Estimated by a model fitted to DFT

Pnnm Pd2B(110) on R-3m RbSmS2(0001) by ML-r2SCAN+rVV10 (remark: this method failed a lab check: work of separation) => W$_{sep}$ 0.62 J m⁻²
tetragonal AgGaSe$_{2}$(110)/rhombohedral RbErO$_{2}$(0001) stack by ML-r2SCAN+rVV10 => W$_{sep}$ 0.29 J m⁻²
cubic LuPd(110)/cubic GaP(110) stack by ML-r2SCAN+rVV10 (remark: this method failed a lab check: work of separation) => W$_{sep}$ 1.95 J m⁻²
tetragonal MoO$_{2}$(100)/trigonal SrMg$_{2}$Bi$_{2}$(10$\bar{1}$1) stack by ML-r2SCAN+rVV10 (remark: this method failed a lab check: work of separation) => W$_{sep}$ 1.07 J m⁻²
face-centered cubic Ag(111)/tetragonal Mo$_{3}$B$_{2}$(201) stack by ML-r2SCAN+rVV10 => W$_{sep}$ 2.6 J m⁻²
cubic SrTl(111)/tetragonal BaHI(001) stack by ML-r2SCAN+rVV10 (remark: this method failed a lab check: work of separation) => W$_{sep}$ 0.33 J m⁻²
Ni(001) on CeO$_{2}$(111) by ML-r2SCAN+rVV10 (remark: this method failed a lab check: a work of adhesion's change between two substrates) => W$_{sep}$ 2.04 J m⁻²
tetragonal Sn(101)/tetragonal TiAl(101) stack by ML-r2SCAN+rVV10 => W$_{sep}$ 2.16 J m⁻²
α-Ga(001)/monoclinic Zn$_{2}$V$_{2}$O$_{7}$(110) stack by ML-r2SCAN+rVV10 (remark: this method failed a lab check: work of separation) => W$_{sep}$ 0.6 J m⁻²
Fm-3m Ni(100) on R-3m B6As(10-11) by ML-r2SCAN+rVV10 (remark: this method failed a lab check: work of separation) => W$_{sep}$ 3.43 J m⁻²
Fm-3m NdSe(100) on Cmcm FeAl6(100) by ML-r2SCAN+rVV10 => W$_{sep}$ 1.42 J m⁻²
cubic TiN(100)/orthorhombic TiGe$_{2}$(111) stack by ML-r2SCAN+rVV10 => W$_{sep}$ 1.08 J m⁻²
tetragonal FePt(001)/antifluorite Na$_{2}$O(111) stack by ML-r2SCAN+rVV10 (remark: this method failed a lab check: work of separation) => W$_{sep}$ 0.58 J m⁻²
cubic TaIr$_{3}$(100)/cubic CoAl(110) stack by ML-r2SCAN+rVV10 => W$_{sep}$ 5.22 J m⁻²
C2/m Hf2Te(100) on Cmcm Pd3Te2(021) by ML-r2SCAN+rVV10 => W$_{sep}$ 1.98 J m⁻²
rhombohedral RhF$_{3}$(01$\bar{1}$2)/orthorhombic Si$_{2}$N$_{2}$O(110) stack by ML-r2SCAN+rVV10 => W$_{sep}$ 2.31 J m⁻²